ML-r2SCAN+rVV10 with HSE06 band edges gives Pnma SrZnO2(001) on Ima2 Ba2In2O5(100) a valence band offset of SrZnO2 with respect to Ba2In2O5 of -1.2 eV. ML-r2SCAN+rVV10 with HSE06 band edges predicts that a NaF(100)/RuSe2(100) junction has a valence band offset of NaF with respect to RuSe2 of -2.9 eV. ML-r2SCAN+rVV10 with HSE06 band edges predicts that a TiCoSb(100)/AgScO2(0001) junction has a valence band offset of TiCoSb with respect to AgScO2 of 1.2 eV. ML-r2SCAN+rVV10 with HSE06 band edges predicts that R3m InSe(0001) on Fm-3m CaTe(100) has a valence band offset of InSe with respect to CaTe of -0.9 eV. ML-r2SCAN+rVV10 with HSE06 band edges gives a La2Pd2O5(100)/Ge(110) junction a valence band offset of La2Pd2O5 with respect to Ge of -2.2 eV. ML-r2SCAN+rVV10 with HSE06 band edges gives a Cu2ZnGeSe4(001)/rhombohedral BaTiO3(11-20) junction a valence band offset of Cu2ZnGeSe4 with respect to BaTiO3 of 2.7 eV. ML-r2SCAN+rVV10 with HSE06 band edges gives Pn-3m Cu2O(111) on F-43m BN(110) a valence band offset of Cu2O with respect to BN of 1.6 eV. ML-r2SCAN+rVV10 with HSE06 band edges predicts that a LaCuOS(102)/TaON(111) junction has a valence band offset of LaCuOS with respect to TaON of 1.8 eV. ML-r2SCAN+rVV10 with HSE06 band edges gives Fm-3m MgO(100) on I41/a CaWO4(001) a valence band offset of MgO with respect to CaWO4 of 1.9 eV. ML-r2SCAN+rVV10 with HSE06 band edges gives a BaZnOS(010)/InN(11-20) junction, coincidence cell 2 a valence band offset of BaZnOS with respect to InN of -0.6 eV. ML-r2SCAN+rVV10 with HSE06 band edges predicts that P42/mnm SnO2(110) on Pnma Ca2Si(001) has a valence band offset of SnO2 with respect to Ca2Si of -3.4 eV. ML-r2SCAN+rVV10 with HSE06 band edges predicts that Pnma LaScO3(001) on P42/mnm SnO2(100), fit 3 has a valence band offset of LaScO3 with respect to SnO2 of 0.0 eV. ML-r2SCAN+rVV10 with HSE06 band edges gives a LaNbO4(22-1)/SrGa4O7(100) junction, coincidence cell 2 a valence band offset of LaNbO4 with respect to SrGa4O7 of -0.2 eV. ML-r2SCAN+rVV10 with HSE06 band edges gives a Ba2MgWO6(100)/SrTiO3(100) junction a valence band offset of Ba2MgWO6 with respect to SrTiO3 of -0.5 eV. ML-r2SCAN+rVV10 with HSE06 band edges gives a HfSiO4(101)/SnO2(100) junction a valence band offset of HfSiO4 with respect to SnO2 of 0.9 eV. ML-r2SCAN+rVV10 with HSE06 band edges gives a BaSrTi2O6(110) [perovskite (100)]/MoO3(100) junction a valence band offset of BaSrTi2O6 with respect to MoO3 of 2.2 eV. ML-r2SCAN+rVV10 with HSE06 band edges gives a Li2S(111)/Si2N2O(110) junction a valence band offset of Li2S with respect to Si2N2O of 0.6 eV. ML-r2SCAN+rVV10 with HSE06 band edges gives P21/m V2O5(001) on F-43m ZnS(110) a valence band offset of V2O5 with respect to ZnS of -2.2 eV. ML-r2SCAN+rVV10 with HSE06 band edges gives Fd-3m Gd2Ti2O7(110) on C2/c Nb2O5(100) (remark: 4f levels left out) a valence band offset of Gd2Ti2O7 with respect to Nb2O5 of -0.1 eV. ML-r2SCAN+rVV10 with HSE06 band edges predicts that a MnTe(11-20)/RbCaF3(100) junction has a valence band offset of MnTe with respect to RbCaF3 of 5.3 eV. ML-r2SCAN+rVV10 with HSE06 band edges gives a Cd2GeAs4(100)/Ba3Nb2O8(0001) junction a valence band offset of Cd2GeAs4 with respect to Ba3Nb2O8 of 1.9 eV. ML-r2SCAN+rVV10 with HSE06 band edges predicts that a BiOCl(001)/Bi2Al4O9(100) junction, coincidence cell 2 has a valence band offset of BiOCl with respect to Bi2Al4O9 of -2.5 eV. ML-r2SCAN+rVV10 with HSE06 band edges predicts that a Ba2Bi2O5(100)/LiHoS2(10-14) (R-3m) junction (remark: 4f levels left out) has a valence band offset of Ba2Bi2O5 with respect to LiHoS2 of -0.5 eV. ML-r2SCAN+rVV10 with HSE06 band edges predicts that an InGaP2(001) [zincblende (100)]/ZnSe(110) junction has a valence band offset of InGaP2 with respect to ZnSe of 0.4 eV.